Crystal; Symmetry; System; Method; Remark; Result
In0.625Ga0.375As0.5P0.5/InxAl1−xAs (x = 0.625) heterojunction on a (001) GaAs substrate; -; -; ML-HSE06 with spin–orbit coupling; this method failed a lab check; band offset VBM(In0.625Ga0.375As0.5P0.5) − VBM(In0.625Al0.375As) -0.1 eV
Sr2Pu3O8; C2/m; -; ML-r2SCAN; -; valence-band hole effective mass 9 m0
non-crystalline Si17.1Ge16.7Ba6O33.7N26.5; -; -; ML-r²SCAN+rVV10; a learned potential made the glass; modulus of elasticity in tension 92 GPa
FeTi6SbO16; P2; -; ML-r²SCAN+U; -; predicted energy gap 2.6 eV
Zr2Mn3Al; C2/m; -; ML-r2SCAN; -; bulk modulus B 88 GPa
InGaAs2–a-AlYO3 interface; -; -; ML-r²SCAN with hybrid band edges; "a learned potential made the glass; this method failed a lab check"; CBO (AlYO3 minus InGaAs2) 2.9 eV
SrGa2O4; P63; -; ML-r2SCAN; -; m_e* 0.4 m0
V(111)/cubic CdSe(100) stack; -; -; ML-r²SCAN+rVV10 with HSE06 band edges; this method failed a lab check; electron barrier height 0.0 eV
non-crystalline Al28.6B14.1O44.2N13.2; -; -; ML-r²SCAN with HSE06's shift; "a learned potential made the glass; this method failed a lab check"; predicted Tauc gap 5.4 eV
non-crystalline Al12.4Si12Zr11.6Sr5.4O32.8N25.7; -; -; ML-r²SCAN+rVV10; a learned potential made the glass; mass density ρ_m 4.0 g/cm3
Bi2ZnO4(112) slab; P4/ncc; -; ML-r2SCAN; -; surface energy γ 0.5 J m-2
TaB(010)/Ba2ZrS4(001) stack; -; -; ML-r²SCAN+rVV10 with HSE06 band edges; this method failed a lab check; electron barrier height -0.9 eV
CsNaWS4; I-4; -; ML-HSE06+D3; -; formation energy from the elements -1.0 eV/atom
Mo2Mn4Si3Al3; Cmcm; -; ML-r2SCAN; -; predicted energy gap 0.0 eV
amorphous Si51Zr45Ti4 oxynitride with 85% N; -; -; ML-r²SCAN+rVV10; a learned potential made the glass; formation energy E_f -1.6 eV/atom
I41md TaAs(001) on P4/nmm LaOF(100); -; -; ML-r²SCAN+rVV10; this method failed a lab check; W_sep 1.6 J m-2
β-Ga2O3/β-(AlxGa1−x)2O3 (x = 0.125) heterojunction on a (−201) β-Al0.5In0.5GaO3 substrate; -; -; an ML model of a dielectric-dependent hybrid with spin–orbit coupling; this method failed a lab check; band offset VBM(β-Ga2O3) − VBM(β-Al0.25Ga1.75O3) 0.0 eV
Ba5Pd2Ga; I4/mcm; -; ML-HSE06; -; predicted energy gap 0.0 eV
Nb4W3; I4/mmm; -; ML-r²SCAN+rVV10, quasi-harmonic to first order; -; mean linear thermal expansion coefficient at 300 K from r2SCAN 6 ×10⁻⁶ K⁻¹
Mg3P2(110) covered by trigonal Si3N4(10-10); -; -; ML-r²SCAN+rVV10 with HSE06 band edges; -; band offset VBM(Si3N4) − VBM(Mg3P2) -1.1 eV
non-crystalline gallium-antimony-tellurium-selenium (8 at.% Ga, 14 at.% Sb, 52 at.% Te and 26 at.% Se); -; -; ML-HSE06; a learned potential made the glass; predicted band gap E_g excluding band-tail states 1.3 eV
non-crystalline Si17.3Al14.8Sr10.1O39.3N18.5; -; -; ML-r2SCAN; a learned potential made the glass; DC dielectric constant 9
amorphous Sb62Se38; -; -; an ML model of a learned potential; -; ρ_mass 5.7 g/cm3
Pd4In3Al; P4/mmm; -; ML-r2SCAN; without LO-TO splitting; highest optical phonon frequency at Γ 244 cm-1
LaMg2Pd; Cmcm; -; ML-r2SCAN; -; orientation-averaged linear expansion coefficient α(300 K) 15 ×10⁻⁶ K⁻¹
non-crystalline Sn24.3Ga4.6W3.9O67.2; -; -; ML-r2SCAN; a learned potential made the glass; DC dielectric constant 14
YAl3(BO3)4; R32; titanium incorporated on the aluminum sublattice; ML-DD-RSH-CAM; further charges may be stable; E(0/-) - E_VBM 7.1 eV
ZrCrB3; Pmm2; -; ML-r2SCAN; -; shear elastic modulus 210 GPa
Li(110)/Sc2O3(110); -; -; ML-r²SCAN+rVV10; this method failed a lab check; W_sep 1.2 J m-2
Ba6PdAg(10-12) slab; P-31c; -; ML-RPBE; -; E_ads of OH (RPBE) -2.0 eV
ZrVN2; P4/mmm; neutral V vacancy, V-rich; ML-r2SCAN; -; defect formation enthalpy ΔH_f 1.5 eV
amorphous BSmO3 on GaN; -; -; ML-r²SCAN with hybrid band edges; "a learned potential made the glass; this method failed a lab check; 4f levels left out"; CBO (BSmO3 minus GaN) 2.6 eV